- melt-quenched amorphous Si-B-H (41 at.% B and 11 at.% H, balance Si, ρ = 2.816 g/cm³): ML-r²SCAN+rVV10 (remark: a learned potential made the glass; the potential biases the coordination) ⟨CN⟩ 5
- SrLaIr2Ga2 (space group P-3m1): ML-DFT (r2SCAN) calculated density 9.0 g/cm³
- ZrNiSi (space group P21/m): ML-DFT (r2SCAN) cohesive energy per atom 5.9 eV per atom
- Sr4Zn (space group I4/mmm): ML-DFT (r2SCAN) imaginary permittivity ε″ at 633 nm 6
- IrPt2 (space group P4/nmm): ML-r²SCAN+rVV10 cohesive energy per atom 6.4 eV per atom
- Mg2SnBi2 (space group Immm): ML-r²SCAN+rVV10 average volume per atom 28 A^3/atom
- Sc7Ge2S6 (space group Cc): ML-DFT (r2SCAN) hyperbolic spectral bandwidth Δ(ħω) 0.00 eV
- SrLaFeVO6 (space group P1): ML-hybrid DFT (HSE06) optical index n 2.3